ML estimates for real and hypothetical materials.

Sr₃Zn₂In₉ (Immm, #71)
functional: ML-r²SCAN
interband ε2 (2 eV): 26

Zr₂Ge₃ (Immm, #71)
functional: ML-r²SCAN
interband ε2 (2 eV): 23

Be4Zn2TcSn4 (P1)
functional: ML-r²SCAN
interband ε2 (2 eV): 26

SrU₂GaN (P4/mmm, #123)
functional: ML-r2SCAN+rVV10
interband ε2 (2 eV): 20

Zr8RhIn3 (P4/mmm)
functional: ML-r²SCAN
interband ε2 (2 eV): 23

ordered Ba₀.₅Sr₀.₅Bi₂ (Immm, #71)
functional: ML-r²SCAN
interband ε2 (2 eV): 16

NbGa₃ (P4₂/mnm, #136)
functional: ML-r²SCAN
interband ε2 (2 eV): 20

SnTi₄Zn (C2/m, #12)
functional: ML-r²SCAN
interband ε2 (2 eV): 23